niobium nickel boride (Nb2Ni3B2) [Cmmm, no. 65], (131)-oriented surface; an ML model of the study of adsorption in HSE06 (starting from r2SCAN's structures); adsorption energy of H by HSE06: -0.99 eV